Estimated by a model fitted to DFT

Compound, Method, Remark, Work of separation [J m-2]
film of Ti₃AlN(100) on LiZn(110), surrogate r2SCAN+rVV10, -, 2.06
film of PtCoO₂(0001) on Co₂MnGa(110), surrogate r2SCAN+rVV10, -, 5.66
film of silver gallium telluride (110) on cadmium tin arsenide (101), surrogate r2SCAN+rVV10, -, 0.58
film of neodymium antimonide (100) on titanium aluminide (110), surrogate r2SCAN+rVV10, -, 1.6
film of magnesium(101̄1) on sodium chloride (110), surrogate r2SCAN+rVV10, this method failed a lab check: work of separation, 0.3
film of scandium tantalate (110) on lithium iodide (110), surrogate r2SCAN+rVV10, -, 0.52
film of ruthenium dioxide (110) on copper germanide (100), surrogate r2SCAN+rVV10, -, 1.72
P63/mmc Mo2GaC(0001) on Pnma CaSnO3(001), surrogate r2SCAN+rVV10, this method failed a lab check: work of separation, 3.26
gold(001)/Sn-ended titanium tin carbide (0001) stack, surrogate r2SCAN+rVV10, "this method has passed no lab check, and failed one on pairs that react", 2.13
Pnma LaLuO3(100) on P21/c SrBiO3(010), surrogate r2SCAN+rVV10, -, 2.25
Cmcm ScSi(111) on P-3m1 MgI2(0001), surrogate r2SCAN+rVV10, this method failed a lab check: work of separation, 0.26
film of MnGa(001) on molybdenum(111), surrogate r2SCAN+rVV10, -, 4.37